These calculated values have been blurred a little, so none is exact

With approximate HSE06, we obtain for B on Ge's site next to a vacancy of Si in SiGe, ordered as zinc blende (the real alloy is random) (remark: at or just beyond a band edge in HSE06) a thermodynamic charge transition level (-2/-3) from the valence band of 0.87 eV.
With approximate HSE06, we obtain for C on O's site next to Sr on Hf's site in monoclinic HfO2 (remark: C_O–Sr_Hf(+4) may not be converged; the host may rearrange around C_O(+6); C_O(+6) may not be converged) a binding energy (positive if they attract) (C_O(+6) + Sr_Hf(-2) → C_O–Sr_Hf(+4)) of 3.43 eV.
Calculations on C at a site normally held by B next to the V_N defect in bulk hexagonal BN with approximate HSE06 (remark: C_B–v_N can rearrange into a lower defect) yield a binding energy of the pair in charge state 0 of 1.83 eV.
Calculations on Au_int in charge state +3 in Hf0.5Zr0.5O2 in hafnia's polar orthorhombic form, with Hf and Zr in alternate (001) planes with approximate r2SCAN (remark: r2SCAN's barrier changed by +0.33 eV from the smaller supercell to the larger, so it may not be converged in the cell's size) yield a migration barrier (along [1 0 0]) of 1.92 eV.
With approximate HSE06, we obtain for one Ga atom in place of a host Al atom directly beside an empty O lattice site in sapphire (Al2O3) an association energy for Ga_Al(0) + v_O(+2) → Ga_Al–v_O(+2) of 0.18 eV.
With approximate DFT (r2SCAN), we obtain for interstitial vanadium diffusion in rhombohedral lithium tantalate (net charge +5) (remark: The lowest form's or the saddle's largest moves, in the smaller cell and then in HSE06, add up to over 0.8 Å, so HSE06's value is less sure) a migration barrier in all three dimensions of 3.41 eV.
With approximate HSE06, we obtain for the nearest-neighbour configuration of F substituting for O and Y occupying one Hf site in hafnon (HfSiO4) a binding energy of the +1 complex of 0.49 eV.
Calculations on Be on In's site next to C on P's site in zinc-blende InP with approximate HSE06 (remark: Be_In–C_P(+3) has rearranged away from the named sites) yield a binding energy (positive if they attract) (Fermi level at the valence band's top) of 0.66 eV.
With approximate HSE06, we obtain for the F_O-Zr_La complex in hexagonal La2O3 a position of the 0/-1 level above the VBM of 4.66 eV.
With approximate HSE06, we obtain for migration of interstitial Pd in SiO2 [P3221] (α-quartz, charge +1, unpaired electrons: 1) a migration barrier (along [0 0 1]) of 0.39 eV.
Calculations on a nearest-neighbor pair of Sc at a Ga site and Sc replacing a Ga atom in wurtzite GaN with approximate HSE06 yield a charge-conserving binding energy for Sc_Ga(0) + Sc_Ga(0) → Sc_Ga–Sc_Ga(0) of -0.06 eV.
Calculations on Sb in interstitial configuration in the +1 charge state in GaAs [F-43m] (zinc-blende) with approximate HSE06 yield an activation energy for migration (in all three dimensions) of 1.2 eV.
Calculations on Al on Si's site next to C on N's site in β-Si3N4 with approximate HSE06 yield a transition level for -1/-2 relative to the VBM of 3.02 eV.
With approximate HSE06, we obtain for Ti substituting for Si beside P substituting for Si in 4H-SiC a stabilization energy of the pair in P_Si(+1) + Ti_Si(0) → P_Si–Ti_Si(+1) of 0.4 eV.
Calculations on a single Zn vacancy as a nearest neighbour of the Zn vacancy in zinc-blende ZnSe [F-43m] with approximate HSE06 (remark: v_Zn–v_Zn(0) can rearrange into a lower defect; the host may rearrange around v_Zn–v_Zn(0); v_Zn–v_Zn can rearrange into a lower defect) yield an energy of the 0/-2 transition above the valence band top of 1.3 eV.
With approximate HSE06, we obtain for the S_O substitutional defect and interstitial Ga on neighbouring sites in beta-Ga2O3 [C2/m] a binding energy of the +1 complex of 0.19 eV.